Rough figures, taken from calculations and perturbed at random.

Within the approximate HSE06 approximation, the binding energy E$_b$ (energy cost of separating the pair) for E$_F$ = E$_v$ + E$_g$/2 for the complex formed by a substitutional F impurity at the O site and the Si vacancy in quartz (SiO$_2$) (No. 154) takes the value about 4.1 eV.
Note on the complex formed by a substitutional N impurity at the C site and interstitial N in 4H-SiC (remark: N_i can rearrange into a lower defect): binding energy E$_b$ (energy cost of separating the pair) for N$_{C}$ (q = +1) + N$_{i}$ (q = 0) ⇌ (N$_{C}$-N$_{i}$) (q = +1) with approximate HSE06 is about 0.0 eV.
As for the complex formed by a substitutional La impurity at the Zr site and a substitutional N impurity at the O site in ZrSiO$_4$ (No. 141) (remark: La_Zr–N_O(+4) may not be converged; the host may rearrange around La_Zr–N_O(+4); N_O(+5) can rearrange into a lower defect; N_O(+5) may not be converged; the host may rearrange around N_O(+5)), the binding energy E$_b$ (energy cost of separating the pair) for La$_{Zr}$ (q = -1) + N$_{O}$ (q = +5) ⇌ (La$_{Zr}$-N$_{O}$) (q = +4) with approximate HSE06 comes out at 1.35 eV.
In approximate HSE06, the binding energy E$_b$ (energy cost of separating the pair) for n-type limit, E$_F$ = E$_c$ associated with the complex formed by a substitutional Ge impurity at the In site and a substitutional Zn impurity at the In site in bixbyite In$_2$O$_3$ is about 0.5 eV.
Approximate HSE06 binding energy E$_b$ (energy cost of separating the pair) for E$_F$ = E$_v$ + E$_g$/2 for C on Ga's site next to Sn on Ga's site in wurtzite GaN (P63mc): -0.6 eV.
Our approximate HSE06 estimate of the binding energy E$_b$ (energy cost of separating the pair) for E$_F$ = E$_v$ + E$_g$/2 for the complex formed by a substitutional S impurity at the N site and the Ga vacancy in GaN (remark: S_N–v_Ga can rearrange into a lower defect) is about 2.69 eV.
Estimated binding energy E$_b$ (energy cost of separating the pair) for p-type limit, E$_F$ = E$_v$ for the complex formed by a substitutional F impurity at the O site and the Si vacancy in alpha-quartz SiO$_2$ (approximate HSE06): about 2.8 eV.
For reference, the approximate r2SCAN binding energy E$_b$ (energy cost of separating the pair) for Al$_{Hf}$ (q = +1) + Zr$_{Hf}$ (q = 0) ⇌ (Al$_{Hf}$-Zr$_{Hf}$) (q = +1) for Al on Hf's site next to Zr on Hf's site in HfO2 (Pca21) (remark: the host may rearrange around Al_Hf(+1)) is -0.4 eV.
